Output of a DFT surrogate for real and hypothetical materials (not first-principles results).

ML-r2SCAN+rVV10 gives the interface between Cu(001) and rock salt-structured NaF(001) (remark: this method failed a lab check) a W_sep of 0.4 J m⁻².